ML estimates for possibly hypothetical materials:

Task: estimate the ML-r²SCAN result for amorphous Si70Al21Ca9 oxide (remark: a learned potential made the glass).
Answer: εs 5.16

Q: What does ML-r2SCAN+rVV10 give for TiAl(101) on top of SiO₂(0001) (quartz structure) (remark: this method failed a lab check)?
A: The interfacial cleavage energy is 0.23 J/m^2.

Q: What does ML-r²SCAN give for orthorhombic TiPd₄Si in Pnma?
A: The Drude plasma frequency is 2.51 eV.

Task: estimate the ML-r2SCAN+rVV10 with HSE06 band edges result for HfS₂ monolayer/RhTe₂ (remark: this method failed a lab check).
Answer: Schottky barrier to the conduction band 0.33 eV

Q: What does ML-r2SCAN+rVV10 with HSE06 band edges give for C on As's site in Li4Ca2ThAs4 in Immm (in the growth that favours it most) (remark: further charges may be stable)?
A: The ΔHf (EF = E_VBM + Eg/2) is 2.21 eV.

Task: estimate the ML-r2SCAN+rVV10 result for amorphous HfO₂–SnO₂–WO₃ (72 mol% HfO₂, 15 mol% SnO₂, 13 mol% WO₃) (remark: a learned potential made the glass).
Answer: volumetric mass density 8.43 g/cc

Task: estimate the ML-r²SCAN result for Ca2H4WO7 in Pnma (remark: without LO-TO splitting).
Answer: ω_max(Γ) 3667 cm-1

Q: What does an ML model of the study of a defect (r2SCAN, against HSE06's band edges) give for Se on Te's site in Al2GeTe in I-42d (remark: further charges may be stable)?
A: The formation energy of the defect with the Fermi level at mid-gap, under growth conditions that favour it is 0.27 eV.